Estimates, from a fitted model

# ML-estimated lattice parameter a [ångströms]; ML-estimated volume per atom [Å³ per atom]; ML-estimated bulk modulus B [GPa]; ML-estimated Debye temperature [K]; ML-estimated shear modulus [GPa]
Ba3Co2O6 [R-3c] | 9.85, 15.45, 107, 300, 41.6
RbZnRhF6 [Fd-3m] | 9.49, 14.44, 58, 310, 26.5
cubic Gd$_{4}$CdFe [F$\bar{4}$3m] | 11.91, 27.1, 52, 190, 22.8
cubic Ta$_{0.99}$Co$_{0.01}$ [Im$\bar{3}$m] | 3.368, 18.03, 197, 250, 68
tetragonal EuCoPF [P4/nmm] | 3.813, 15.90, 76, 300, 46.1
hexagonal Ba$_{2}$Mg$_{3}$Cu$_{9}$P$_{7}$ [P$\bar{6}$] | 9.49, 17.00, 76, 320, 42.8
tetragonal Rb$_{6}$ZrPdF$_{12}$ [I4$_{1}$/amd] | 8.31, 19.34, 30.3, 230, 14.0
LiErGa4 [P-6m2] | 4.452, 18.27, 68, 340, 47.9